According to ML-r2SCAN+rVV10, P4mm BaTiO3(100) on Pnma YF3(101) (remark: this method failed a lab check) has a work per unit area to separate the interface into two free surfaces of 1.2 J m⁻². According to ML-r2SCAN+rVV10, P63/mmc MnSb(10-10) on I4/mmm Ca2ZnN2(001) (remark: this method failed a lab check) has a work per unit area to separate the interface into two free surfaces of 0.6 J m⁻².